Machine-learning estimates, not calculations

film of tetragonal Ca₃BN₃(110) on monoclinic Ta₂O₅(100) | surrogate r2SCAN+rVV10 | interface separation energy: 1.49 J m⁻²
film of cubic SrCl₂(110) on rhombohedral AlF₃(112̄0) | surrogate r2SCAN+rVV10 | interface separation energy: 0.74 J m⁻²
film of cubic Au(111) on cubic TbAs(100) | surrogate r2SCAN+rVV10 | interface separation energy: 1.57 J m⁻²
P-3m1 PdTe2(0001) on I4/m Ga2Te5(100) | surrogate r2SCAN+rVV10 (remark: this method failed a lab check: work of separation) | interface separation energy: 0.3 J m⁻²